# Machine-learning estimates for real and hypothetical materials (not calculations)

When BaPAsO₆ in P312, No. 149 is calculated with ML-r²SCAN shifted to the HSE06 gap, the refractive index in the long-wavelength limit is 1.8. When FeNiGa4 in P4/mmm is calculated with ML-r²SCAN+rVV10, the product of resistivity and electron mean free path along the most favourable axis is 13 ×10⁻¹⁶ Ω m². We ran ML-r²SCAN+rVV10 with HSE06 band edges on a Hᵢ center in PbS in Fm3̄m, No. 225 (in the growth regime where the defect forms most readily) (remark: further charges may be stable) and found that its formation energy (charge -1, Fermi level at VBM) is 2.8 eV. We ran ML-DFT (r2SCAN) on Ca9Y6Mg2C2N16 in Pm-3m and found that its E_b (electron polaron) is 97 meV. When MgAl₂GeP₄ in Pc, No. 7 (T = 300 K) is calculated with ML-DFT (r2SCAN), the lattice thermal diffusivity (D_lat) is 18 mm²/s. We ran ML-DFT (r2SCAN) on Mg₁₂CoAl₃ in Pmmm, No. 47 and found that its elastic constant C11 is 81 GPa. We ran ML-DFT (r2SCAN) on Y₄PTe₂ in C2/m, No. 12 and found that its Fermi-level density of states is 0.47 per eV per atom. When SrYAuSi3 in Fmmm is calculated with ML-DFT (r2SCAN), the unscreened Drude plasma energy is 3.2 eV.